Surrogate-model predictions

compound & method & remark & work of separation [J/m²] \\
\hline
SiC(110) [F$\bar{4}$3m] with a Cs(111) overlayer & ML-estimated r2SCAN+rVV10 & this method failed a lab check: work of separation & 0.9 \\